* ScCo₆O₆ (space group #191), (11-21) slab: ML-r²SCAN surface energy 1.26 J/m²
* cubic ZnS (110)/monoclinic BiVO₄ (010) heterojunction: ML-r2SCAN+rVV10 with HSE06 band edges valence offset (film less substrate) 1.36 eV
* amorphous W₀.₇₈Lu₀.₁₈Sr₀.₀₄O₂.₆₅: ML-r2SCAN+rVV10 (remark: a learned potential made the glass) density 5.89 g/cm³
* amorphous Al₀.₂₇Li₀.₂₆Si₀.₂₅B₀.₂₂O₁.₃₆: ML-r2SCAN+rVV10 (remark: a learned potential made the glass) formation energy -2.85 eV/atom
* bilayer CuAlP2Se6: ML-r2SCAN+rVV10 (remark: this method failed a lab check) work of separation 0.270 J/m²
* F-terminated diamond (001)–LaSi₂ interface: ML-r2SCAN with HSE06 band edges (remark: this method failed a lab check) electron barrier 0.44 eV
* LaRh2Pt (space group R-3m), (10-17) surface: ML-r²SCAN work function 3.36 eV
* Ba₂VSb₃ (space group #15), missing vanadium atom: ML-HSE (remark: further charges may be stable) transition level above valence band (+1/0) 0.32 eV
* Y₂Hg₂N (space group #164): ML-r²SCAN bulk modulus 79 GPa
* Cmcm LaRh(010) on R-3m Ca2PI(10-14), fit 2: ML-r2SCAN+rVV10 with HSE06 band edges (remark: this method failed a lab check) electron barrier 0.54 eV
* Ba₂CoPbO₄ (space group #5), (021) slab: ML-r²SCAN ionization potential 2.98 eV
* La3YLi4 (space group P4/mmm): ML-r2SCAN, quasi-harmonic to first order mean linear thermal expansion at 300 K by r2SCAN 19.2 10⁻⁶/K
* InP (110)–CoSn₂ interface: ML-r²SCAN interface energy 0.67 J/m²
* MgNiF₄ (space group #140): ML-r2SCAN+U energy of formation -3.01 eV per atom
* Sr₂Ni₂Bi₂S (space group #139): ML-r2SCAN+rVV10 bulk modulus 55 GPa
* Ra2Ca2SbAsO (space group I4mm): ML-r2SCAN+rVV10 (remark: without LO-TO splitting) top optical phonon 292 cm⁻¹